Approximate values: calculated results with some random noise added.

For the binding energy (positive if they attract) (between neutral defects) of F on O's site next to Y on Hf's site in HfZrO4 (Pc, an ordered alloy), approximate DFT-HSE06 yields 5.02 eV.
[approximate DFT-r2SCAN] The migration barrier (within the (0 0 1) plane) for diffusion of Al-site Be via Al vacancies in corundum aluminum oxide (net charge -4) (remark: The guest and the vacancy have formal charges of one sign, so they may repel, and be kept together only by the definition) is about 1.64 eV.
Note that the approximate DFT-HSE06 binding energy (positive if they attract) (B_C(-1) + C_i(-1) → B_C–C_i(-2)) for the B_C-Cᵢ complex in diamond (carbon) is about -0.14 eV.
We consider a film of SiO₂ (100) [I4̄2d] on cubic In₂O₃ (110), for which the approximate r2SCAN+rVV10 work of separation is 0.99 J/m².
The value we adopt for the approximate DFT-HSE06 metastable transition level below conduction band (+1/0) of the F_O-Hᵢ complex in rhombohedral perovskite LAO is about 2.3 eV.
For the top of the highest hop in which the guest moves of diffusion of O-site F via O vacancies in θ-aluminum oxide (singly positive) (remark: At the highest saddle the closed shell isn't the lowest electronic state), approximate DFT-HSE06 yields 3.93 eV.
The transition level above valence band (+2/+1) obtained with approximate DFT-r2SCAN for a vacancy of O next to a vacancy of Ti in tetragonal SrTiO3 (I4/mcm) (remark: sensitive to the host's soft mode; the perfect host can distort, which the reference lacks; the host may rearrange around v_O–v_Ti(+2); a lower state of v_O–v_Ti(+2) may be missing; the host may rearrange around v_O–v_Ti(+1)) is about -0.15 eV.
